Rough figures, taken from calculations and perturbed at random

According to approximate HSE06, a vacant C site beside a vacancy on the C site in 4H-SiC (P63mc) has a E_B (neutral) of 1.93 eV.